ML-r²SCAN predicts that Ni2TaPd (P4/mmm) has a 650 nm reflectance of 57 %.

ML-r2SCAN+rVV10 predicts that SiNi5Ge3MoSe8 (Amm2) has a bare intraband plasma frequency ħω_p of 1.7 eV.

ML-r²SCAN predicts that NbNi4Fe3 (I4/mmm) has a highest spin moment in any atom-centred sphere of 3.0 Bohr magnetons.

ML-r²SCAN predicts that Ba2Rh3Si5 (Ibam) has an ε_2^inter(1 eV) of 34.